Approximate values from a learned model for known or invented materials (not first-principles results).

Calculations on Sr2Zn7Si7Ir3Rh3 (P-1, triclinic) with ML-DFT-r2SCAN yield a highest plasma frequency of 3.07 eV. Calculations on Sc4Co2Rh (R-3m, rhombohedral) with ML-DFT-r2SCAN yield a rms Fermi velocity of 2.86 ×10⁵ m/s. Calculations on Mn3Ru3ZnP4 (P-1, triclinic) with ML-DFT-r2SCAN yield an elastic constant (C44) of 69.6 GPa. Calculations on Cu7Cd6 (I-43m, cubic) with ML-DFT-r2SCAN yield an elastic constant (C44) of 35.4 GPa. Calculations on Mn2O7 (P-1) with ML-DFT-r2SCAN yield an estimated least direct gap of 1.00 eV. Calculations on Hf2TiNi4Bi4 (I-42m, tetragonal) with ML-r2SCAN + spin-orbit coupling yield a r2SCAN gap with the coupling of 0.50 eV. With ML-DFT-r2SCAN, we obtain for Fe7Pd (Cmmm) a spin polarisation at Fermi level of -51 %. With ML-DFT-r2SCAN, we obtain for NdEu2Be3B15O30 (P21/c, monoclinic) an electron density of states mass of 17.3 m_e. Calculations on ordered Mg4In0.5Ga2.5 (I-4, tetragonal) with ML-DFT-r2SCAN yield an interband ε2 (3 eV) of 7.29. With ML-r2SCAN + spin-orbit coupling, we obtain for C18H13Ti3O3 (P-1, triclinic) a valence spin splitting coefficient α of 0.0000 eV Å. With ML-DFT-r2SCAN, we obtain for Y3Zn6Cr2Pd9 (P-3m1, trigonal) an elastic constant (C44) of 33.3 GPa. Calculations on Zr4Se3Sb (P63/mmc, hexagonal) with ML-DFT-r2SCAN yield a lowest plasmon of 18.9 eV. Calculations on Te2SbP (P63/mmc, hexagonal) with ML-DFT-r2SCAN yield a rms Fermi velocity of 5.39 ×10⁵ m/s. Calculations on RbTe2I8 (C2/m, monoclinic) with ML-r2SCAN+rVV10 yield a cohesive energy with spin-orbit coupling of 1.78 eV/atom. Calculations on Mg2MnTiN4 (P2/m) with ML-DFT-r2SCAN yield a hole density of states mass of 0.91 m_e. Calculations on SrGdAgSeS2 (Cmcm, orthorhombic) with ML-r2SCAN+rVV10 yield an electron mass (along c) of 2.05 m_e.